Output of a DFT surrogate for materials that may not exist (not calculations):

compound; method; remark; work of separation per unit area [J/m²]
fcc Cu(111)/hexagonal Mg(0001), lattice match 2; ML-r²SCAN+rVV10; this method failed a lab check; 2.37
chalcopyrite CuInTe2(001)/tetragonal AlInAs2(112) [zincblende (110)]; ML-r²SCAN+rVV10; this method failed a lab check; 0.77
P63/mmc BaNiO3(10-10) on R-3m Bi2Te3(0001); ML-r²SCAN+rVV10; this method failed a lab check; 0.28
1T-PdTe2(0001)/rhombohedral AlF3(01-12); ML-r²SCAN+rVV10; this method failed a lab check; 0.21
P4mm PbTiO3(100) on Pmc21 AlGaN2(100) [wurtzite (11-20)]; ML-r²SCAN+rVV10; this method failed a lab check; 3.05
I4/mmm TiH2(101) on I4/mcm CuAl2(110); ML-r²SCAN+rVV10; this method failed a lab check; 1.97
hexagonal Ru(10-10)/chalcopyrite ZnSnSb2(100); ML-r²SCAN+rVV10; this method failed a lab check; 2.90
B2 YAg(110)/tetragonal AlInP2(100) [zincblende (110)]; ML-r²SCAN+rVV10; this method failed a lab check; 2.10
tetragonal TiH2(101)/wurtzite-stannite Cu2MgSiSe4(110); ML-r²SCAN+rVV10; this method failed a lab check; 0.69
TiSi2(010) (Cmcm)/tetragonal KInTe2(100); ML-r²SCAN+rVV10; this method failed a lab check; 1.15
orthorhombic LiC(011)/cubic FeS2(100); ML-r²SCAN+rVV10; this method failed a lab check; 0.69
cubic TiC(100)/orthorhombic SrZrO3(010); ML-r²SCAN+rVV10; this method failed a lab check; 2.09
rhombohedral Ca2AsI(0001)/cubic GaSb(111)A; ML-r²SCAN+rVV10; this method failed a lab check; 0.31
cubic YP(100)/hexagonal CdS(10-10); ML-r²SCAN+rVV10; this method failed a lab check; 0.71
cubic ZrN(100)/tetragonal FePd(001); ML-r²SCAN+rVV10; this method failed a lab check; 2.72
brownmillerite-type Ca2Al2O5(010)/rock-salt MgO(100), lattice match 2; ML-r²SCAN+rVV10; this method failed a lab check; 0.98
monoclinic ScTaO4(110)/cubic BeSe(110); ML-r²SCAN+rVV10; this method failed a lab check; 1.14
Pnma Ca2Sn(001) on R-3m Bi2Se3(0001); ML-r²SCAN+rVV10; this method failed a lab check; 1.08
cubic BaTe(100)/fergusonite GdNbO4(010); ML-r²SCAN+rVV10; this method failed a lab check; 0.52
hexagonal Hf(0001)/orthorhombic TiP2S6(110); ML-r²SCAN+rVV10; this method failed a lab check; 3.11
tetragonal Sn(110)/triclinic HfZrO4(001) [baddeleyite (001)]; ML-r²SCAN+rVV10; this method failed a lab check; 0.65
P-3m1 Mg3Sb2(0001) on P3221 SiO2(10-11), fit 3; ML-r²SCAN+rVV10; this method failed a lab check; 2.13
rutile IrO2(101)/trigonal GeO2(10-11); ML-r²SCAN+rVV10; this method failed a lab check; 1.96
hexagonal TiB2(10-12)/trigonal BaMg2As2(10-11); ML-r²SCAN+rVV10; this method failed a lab check; 1.71